- CoSn2/Si(001) metal-semiconductor junction: ML-r²SCAN with HSE06 band edges (remark: this method failed a lab check) electron barrier 0.60 eV
- Sc3RuC4/Si(111) metal-semiconductor junction, with Ge segregation: ML-r²SCAN with HSE06 band edges (remark: this method failed a lab check) electron barrier 0.36 eV
- TaB2/Ga2AsSb(001) metal-semiconductor junction: ML-r²SCAN with HSE06 band edges (remark: this method failed a lab check) electron barrier 0.07 eV
- Pd3B/O-terminated diamond(001) metal-semiconductor junction: ML-r²SCAN with HSE06 band edges (remark: this method failed a lab check) electron barrier 2.83 eV
- ZrTe3/AlAs(001) metal-semiconductor junction: ML-r²SCAN with HSE06 band edges (remark: this method failed a lab check) electron barrier 0.87 eV
- CuSe2/4H-SiC(000-1) metal-semiconductor junction: ML-r²SCAN with HSE06 band edges (remark: this method failed a lab check) electron barrier 1.91 eV
- BeAu/CdSe(000-1) metal-semiconductor junction: ML-r²SCAN with HSE06 band edges (remark: this method failed a lab check) electron barrier 0.09 eV
- Ni3Ge/O-terminated diamond(111) metal-semiconductor junction: ML-r²SCAN with HSE06 band edges (remark: this method failed a lab check) electron barrier 3.92 eV
- RhGa/ZnO(10-10) metal-semiconductor junction: ML-r²SCAN with HSE06 band edges (remark: this method failed a lab check) electron barrier 0.01 eV
- WC on AlN(0001): ML-r²SCAN with HSE06 band edges (remark: this method failed a lab check) electron barrier 2.56 eV
- PtGe2/Ge(111) metal-semiconductor junction: ML-r²SCAN with HSE06 band edges (remark: this method failed a lab check) electron barrier 0.74 eV
- RhBi/SiGe(110) metal-semiconductor junction: ML-r²SCAN with HSE06 band edges (remark: this method failed a lab check) electron barrier 0.78 eV